Surrogate-model predictions for possibly hypothetical materials (not simulated directly)

compound; symmetry; theory; result
orthorhombic Al6TcAs2Rh5; Cmcm; ML-DFT (r2SCAN); ω_p 3.44 eV
hexagonal Hf2VB6; P6/mmm; ML-DFT (r2SCAN); ω_p 4.44 eV
monoclinic Ag2Ga5Al5; C2/m; ML-DFT (r2SCAN); ω_p 7.23 eV
tetragonal CoPd2Al; I4/mmm; ML-DFT (r2SCAN); ω_p 5.30 eV
rhombohedral Ti2TaW2C5; R-3m; ML-DFT (r2SCAN); ω_p 4.77 eV
trigonal La12Ga4Cu3Au9; P3m1; ML-DFT (r2SCAN); ω_p 1.92 eV
cubic BaLu3Mo4P12Pd5; Fm-3m; ML-DFT (r2SCAN); ω_p 1.97 eV
MgSrZrTaO6; F-43m; ML-DFT (r2SCAN); ω_p 3.18 eV
tetragonal Ta3Ru2; I4/mmm; ML-DFT (r2SCAN); ω_p 4.58 eV
tetragonal NiCo4Rh5; P4/mmm; ML-DFT (r2SCAN); ω_p 6.16 eV
monoclinic Te7As2Pd8S7; P21; ML-DFT (r2SCAN); ω_p 1.66 eV
rhombohedral Y2TeS; R-3m; ML-r2SCAN+rVV10, from the Fermi surface; average plasma frequency 2.63 eV
orthorhombic Er3Co16Cu12Mo8; C2221; ML-DFT (r2SCAN); ω_p 2.00 eV
cubic MgCuAuIn; F-43m; ML-DFT (r2SCAN); ω_p 7.98 eV
monoclinic Y9Sc6Si4; C2/m; ML-DFT (r2SCAN); ω_p 1.21 eV
rhombohedral ZrIrPtBi; R-3; ML-DFT (r2SCAN); ω_p 2.65 eV